Surrogate-model predictions (not simulated directly)

With ML-r2SCAN+rVV10 shifted to the HSE06 gap, we obtain for C₄H₄BrN₂O₃Rb (space group P2₁/c, #14) an ideal solar cell efficiency for a 0.5 μm thick absorber with direct absorption only of 0.0 %.